# Neural-network predictions (not calculations)

## C2 Sb1 Si1 Zr4 (No. 187)
ML-DFT-r2SCAN results
predicted bandgap energy: 0.00 eV

## BiInSe3 (P21/m)
ML-r2SCAN+rVV10 results
isotopically pure average lattice thermal conductivity at 300 K (r2SCAN, BTE): 1.11 W m⁻¹ K⁻¹

## Zr2MoGa2 (P4/mbm)
ML-DFT-r2SCAN results
bulk resistivity at room temperature: 38.2 micro-ohm cm

## (110)-oriented Cl3 Cs1 P1 surface (No. 14)
ML-r2SCAN+rVV10 results
specific surface energy: 0.17 J/m²

## Ba1 Ca1 Cl6 Mg2 (No. 146)
ML-DFT-HSE06 results
predicted bandgap energy: 3.50 eV

## amorphous Ga35In34Zn31 oxide
ML-r2SCAN+rVV10 results
remark: a learned potential made the glass
Young's modulus: 103 GPa

## monolayer MoSe2 on Ta2Se
ML-r2SCAN+rVV10 results
W_ad (unrelaxed): 0.35 J/m²

## glassy selenium-sulfur (16 at.% Se and 84 at.% S)
ML-r2SCAN+rVV10 results
remark: a learned potential made the glass
formation energy: 0.07 eV/atom